Read every value below as a machine-learned estimate of what the stated method would give, not as a calculation or measurement. Some random noise has been added.

The binding energy Eb (positive = bound) for neutral pair from neutral constituents that ML-predicted HSE06 hybrid DFT assigns to C on Ge's site next to La on Si's site in zinc-blende SiGe (F-43m, an ordered alloy) is about 1.38 eV.
Evaluating the interstitial binding energy (relative to the existing neutral cluster and a distant neutral interstitial, positive if bound) for an interstitial N atom added to a vacancy with four Al on neighbouring lattice sites in diamond cubic silicon (No. 227) with ML-predicted HSE06 hybrid DFT gives 4.9 eV.
ML-predicted HSE06 hybrid DFT predicts the full dissociation energy (cost of separating the cluster into a vacancy and individual dopants, all neutral) for a dopant-vacancy complex of composition BiN3V in silicon (Si) to be 9.8 eV.
The ML-predicted HSE06 hybrid DFT number for the total vacancy-dopant binding energy of a dopant-vacancy complex of composition B3V in silicon (remark: all defects neutral) is 2.3 eV.
